Machine-learning estimates, not calculations

Interstitial Cr next to interstitial Fe in monoclinic ZrO2 was studied in surrogate HSE06 (remark: shallow levels aren't counted), where its E(+6/+5) − E_VBM equals 1.24 eV.

Within ML-estimated r2SCAN, Fe migration by the vacancy mechanism in SiC (space group P63mc) (4H, on Si's site, paired with a vacancy of Si, charge +1) is found to have a hopping barrier for long-range diffusion of 4.6 eV.